Properties predicted by machine learning for materials that may not exist (not first-principles results).

compound & method & remark & electron barrier from the first layer into the second [eV] \\
\hline
In0.375Ga0.625As0.375Sb0.625/Hg0.3125Zn0.6875Se0.1875Te0.8125 interface, coherently strained to (001)-oriented InP & ML-HSE06 with spin–orbit coupling & this method failed a lab check & 0.21 \\